Predictions of a model fitted to DFT for real and hypothetical materials (not calculations):

ML-r²SCAN + spin-orbit coupling run on Cu2MgSiTe4 (Pnma) finished: r2SCAN band gap with spin-orbit coupling = 0.91 eV
ML-r²SCAN run on Sc4Ag3Au (P-3m1) finished: imaginary dielectric function ε2 (interband only) at 2 eV = 6.13
ML-r²SCAN run on calcium indium sulfide (Fddd), evaluated at temperature T = 300 K finished: κ-weighted median phonon relaxation time = 9.7 ps